Estimated by a model fitted to DFT

Calculations on the O vacancy next to Cu at an interstitial site in α-quartz SiO2 with ML-predicted DFT-HSE06 yield a binding energy Eb (positive = bound) for EF at the CBM of 0.86 eV.

Calculations on a Ba-on-Al substitution next to a Li-on-Al substitution in wurtzite AlN with surrogate DFT-HSE06 yield a binding energy Eb (positive = bound) for (Ba_Al-Li_Al) (q = -2) formed from Ba_Al (q = -1) + Li_Al (q = -1) of 0.59 eV.

With surrogate DFT-HSE06, we obtain for a Li-on-Ga substitution next to a Nb-on-Ga substitution in wurtzite GaN [P6_3mc] a binding energy Eb (positive = bound) for (Li_Ga-Nb_Ga) (q = +1) formed from Li_Ga (q = -1) + Nb_Ga (q = +2) of 1.44 eV.

With surrogate DFT-r2SCAN, we obtain for V_C-mediated Nb_C diffusion in rock-salt TiC [Fm-3m] a migration barrier of 5.3 eV.

Calculations on a Si-on-W substitution next to the W vacancy in 2H-WS2 with surrogate DFT-HSE06 (remark: shallow levels aren't counted) yield a (-1/-2) double acceptor level above the valence band of 0.64 eV.

Calculations on As on the Ga site next to a Zn-on-Ga substitution in CuAu-I ordered InGaAs2 (an ordered alloy) with estimated DFT-HSE06 (remark: shallow levels aren't counted) yield a (+1/0) donor level above the valence band of 0.6 eV.

Calculations on a C-on-P substitution next to a Cu-on-In substitution in zinc-blende InP [F-43m] with surrogate DFT-HSE06 yield a binding energy Eb (positive = bound) for EF at the VBM of 0.56 eV.

Calculations on a Sn-on-Zr substitution next to a Ta-on-Zr substitution in monoclinic ZrO2 with ML-DFT-HSE06 yield a binding energy Eb (positive = bound) for EF at the CBM of 0.12 eV.